# Approximate values from a learned model for real and hypothetical materials (not simulated directly)

crystal & theory & areal energy density of the interface [J/m²] \\
\hline
RhTe2 on diamond(110) & ML-r2SCAN & 4.31 \\
ScNiGa$_{2}$/zinc telluride (001) & ML-r2SCAN & 0.42 \\